Predictions of a model fitted to DFT for materials that may not exist

Na$_2$LiY$_3$Si$_3$O$_{12}$ (P-1, triclinic); ML-r2SCAN+SOC; VB spin-splitting coefficient α: 0.0000 eV Å
BaAsO$_2$Br (P2$_1$/m, monoclinic); ML-r2SCAN+SOC; VB spin-splitting coefficient α: 0.0000 eV Å
Cs8ZrTi2N2O15 (C222); ML-r2SCAN+SOC; VB spin-splitting coefficient α: 0.0641 eV Å
In$_8$CuH$_{25}$C$_6$N$_2$O$_7$ (P2, monoclinic); ML-r2SCAN+SOC; VB spin-splitting coefficient α: 0.1036 eV Å
dicalcium aluminate (Ca$_2$Al$_2$O$_5$) (Pbam, orthorhombic); ML-r2SCAN+SOC; VB spin-splitting coefficient α: 0.0000 eV Å
LaCeAg$_2$O$_2$Te$_2$ (P2$_1$, monoclinic); ML-r2SCAN+SOC; VB spin-splitting coefficient α: 0.1548 eV Å
Mg$_2$Ti$_{13}$Ge$_2$P$_8$O$_{52}$ (C2/c, monoclinic); ML-r2SCAN+SOC; VB spin-splitting coefficient α: 0.0000 eV Å
potassium tetrafluoroscandate (KScF$_4$) (C2/c, monoclinic); ML-r2SCAN+SOC; VB spin-splitting coefficient α: 0.0000 eV Å
Cs12Ca5Hg3Sb10 (P1); ML-r2SCAN+SOC; VB spin-splitting coefficient α: 0.1780 eV Å
Na$_3$InCe$_2$Se$_6$ (P2$_1$3, cubic); ML-r2SCAN+SOC; VB spin-splitting coefficient α: 0.1201 eV Å
C$_8$H$_8$OSe (P2$_1$/c, monoclinic); ML-r2SCAN+SOC; VB spin-splitting coefficient α: 0.0000 eV Å
Ag$_3$(PF$_6$)Cl$_2$ (C2/m, monoclinic); ML-r2SCAN+SOC; VB spin-splitting coefficient α: 0.0000 eV Å
C6H12Li2O12Pb2 (P-1); ML-r2SCAN+SOC; VB spin-splitting coefficient α: 0.0000 eV Å
Ca4SiSb2O12 (P42/mnm); ML-r2SCAN+SOC; VB spin-splitting coefficient α: 0.0000 eV Å
C$_{10}$H$_5$Rb$_2$NO$_2$ (P2$_1$/c, monoclinic); ML-r2SCAN+SOC; VB spin-splitting coefficient α: 0.0000 eV Å
sodium oxalate (Na$_2$C$_2$O$_4$) (Pbam, orthorhombic); ML-r2SCAN+SOC; VB spin-splitting coefficient α: 0.0000 eV Å
Mg$_7$Hg$_8$ZnO$_{16}$ (C2/m, monoclinic); ML-r2SCAN+SOC; VB spin-splitting coefficient α: 0.0000 eV Å
SrLu$_2$PtO$_6$ (P2$_1$/c, monoclinic); ML-r2SCAN+SOC; VB spin-splitting coefficient α: 0.0000 eV Å
Ca$_3$AsO$_3$Cl$_3$ (Pnma, orthorhombic); ML-r2SCAN+SOC; VB spin-splitting coefficient α: 0.0000 eV Å
Cs$_3$Pb$_2$F$_7$ (I4/mmm, tetragonal); ML-r2SCAN+SOC; VB spin-splitting coefficient α: 0.0000 eV Å
Ca$_3$CdTe$_4$ (P-43m, cubic); ML-r2SCAN+SOC; VB spin-splitting coefficient α: 0.1156 eV Å
KCaI$_2$Br (P4/mmm, tetragonal); ML-r2SCAN+SOC; VB spin-splitting coefficient α: 0.0000 eV Å
YAg3S3 (P-31m); ML-r2SCAN+SOC; VB spin-splitting coefficient α: 0.0000 eV Å
K4As21H (Cmcm); ML-r2SCAN+SOC; VB spin-splitting coefficient α: 0.0000 eV Å
CdAl$_3$Sb$_5$ (P-4, tetragonal); ML-r2SCAN+SOC; VB spin-splitting coefficient α: 0.1656 eV Å
SrSiH$_6$ (R-3m, rhombohedral); ML-r2SCAN+SOC; VB spin-splitting coefficient α: 0.0000 eV Å
RaSbF5 (Pbcm); ML-r2SCAN+SOC; VB spin-splitting coefficient α: 0.0000 eV Å
C$_{28}$H$_{30}$O$_2$Te$_2$ (P-1, triclinic); ML-r2SCAN+SOC; VB spin-splitting coefficient α: 0.0000 eV Å
Cs$_2$Li$_2$ThS$_4$ (C2/m, monoclinic); ML-r2SCAN+SOC; VB spin-splitting coefficient α: 0.0000 eV Å
SrZnSbH (P3m1); ML-r2SCAN+SOC; VB spin-splitting coefficient α: 0.1587 eV Å
C16H18N2O (P-1); ML-r2SCAN+SOC; VB spin-splitting coefficient α: 0.0000 eV Å
C$_2$H$_{10}$Cl$_2$Se$_2$Pt (P4/mnc, tetragonal); ML-r2SCAN+SOC; VB spin-splitting coefficient α: 0.0000 eV Å